Estimates for ideal, clean interfaces

[ML-predicted r²SCAN+rVV10] W2C (010) with a Ta (111) overlayer: work of separation = 6.08 J m⁻²
[ML-predicted r²SCAN+rVV10] P63/mmc Ta2GaC(0001) on Pm-3m YZn(110): work of separation = 3.48 J m⁻²
[ML-predicted r²SCAN+rVV10] Al4CO4 (110) with a Ta2N (0001) overlayer (remark: this method failed a lab check: work of separation): work of separation = 1.93 J m⁻²
[ML-predicted r²SCAN+rVV10] FeNi3 (111) with a Pd3Sn (111) overlayer: work of separation = 3.39 J m⁻²
[ML-predicted r²SCAN+rVV10] Pm-3m SmRh(111) on P63/mmc Ti(0001): work of separation = 4.08 J m⁻²
[ML-predicted r²SCAN+rVV10] SnO2 (100) with a Nb2C (201) overlayer (remark: this method failed a lab check: work of separation): work of separation = 3.48 J m⁻²
[ML-predicted r²SCAN+rVV10] Sr2GeSe4 (010) with a NbSb2 (001) overlayer (remark: this method failed a lab check: work of separation): work of separation = 1.05 J m⁻²
[ML-predicted r²SCAN+rVV10] hexagonal BN (0001) with a CuAlTe2 (001) overlayer: work of separation = 0.22 J m⁻²
[ML-predicted r²SCAN+rVV10] Ta (110) bonded to MnP-structured NiSi (210) (remark: this method has passed no lab check, and failed one on pairs that react): work of separation = 4.24 J m⁻²
[ML-predicted r²SCAN+rVV10] P-3m1 TiSe2(0001) on P6/mmm BaAg5(10-10): work of separation = 1.33 J m⁻²
[ML-predicted r²SCAN+rVV10] In (101) bonded to ilmenite-structured MgTiO3 (0001) (remark: this method failed a lab check: a work of adhesion's change between two substrates): work of separation = 0.58 J m⁻²
[ML-predicted r²SCAN+rVV10] tetragonal PbTiO3 (100) with a hexagonal Co (10-10) overlayer (remark: this method failed a lab check: work of separation): work of separation = 1.78 J m⁻²
[ML-predicted r²SCAN+rVV10] PtSi (011) with a Ni (100) overlayer: work of separation = 3.55 J m⁻²
[ML-predicted r²SCAN+rVV10] Ru4Si3 (001) with a CoGa (110) overlayer: work of separation = 3.45 J m⁻²
[ML-predicted r²SCAN+rVV10] triclinic HfZrO4 (001) [baddeleyite (001)] with a Cu (100) overlayer (remark: this method failed a lab check: work of separation): work of separation = 1.38 J m⁻²
[ML-predicted r²SCAN+rVV10] P4/mmm FePt(001) on Fm-3m Na2O(111) (remark: this method failed a lab check: work of separation): work of separation = 0.58 J m⁻²